## LiPbWF$_{8}$ [No. 82]
ML-r2SCAN+U results
hole effective mass m$_{h}$*: 10 m_e

## KPb$_{2}$NpCl$_{8}$ [No. 10]
ML-r2SCAN+rVV10 results
hole effective mass m$_{h}$*: 20 m_e

## Sr$_{2}$CrAsO$_{6}$ [No. 11]
ML-r2SCAN+U results
hole effective mass m$_{h}$*: 4 m_e

## BaV$_{3}$O$_{7}$ [No. 62]
ML-r2SCAN+U results
hole effective mass m$_{h}$*: 18 m_e

## C$_{12}$H$_{10}$I$_{2}$HgN$_{4}$ [No. 2]
ML-r2SCAN+rVV10 results
hole effective mass m$_{h}$*: 3.1 m_e

## PbSnF6 [R-3]
ML-r2SCAN results
hole effective mass m$_{h}$*: 2.4 m_e

## C$_{10}$H$_{20}$SrAl$_{2}$O$_{8}$Nb$_{2}$ [No. 2]
ML-r2SCAN+rVV10 results
hole effective mass m$_{h}$*: 15 m_e

## Ba$_{2}$ZnAs$_{2}$Se$_{6}$ [No. 4]
ML-r2SCAN, without spin-orbit coupling, averaged at 300 K, over all directions results
avg. m$_{h}$*: 1.7 m_e

## RbNa$_{2}$SbS$_{4}$ [No. 121]
ML-r2SCAN results
hole effective mass m$_{h}$*: 2.6 m_e

## CsMg$_{2}$F$_{5}$ [No. 5]
ML-r2SCAN results
hole effective mass m$_{h}$*: 11 m_e

## LiNb$_{5}$O$_{13}$ [No. 57]
ML-r2SCAN results
hole effective mass m$_{h}$*: 5 m_e

## La₃AgSnS₇ [P6₃]
ML-r2SCAN results
hole effective mass m$_{h}$*: 1.5 m_e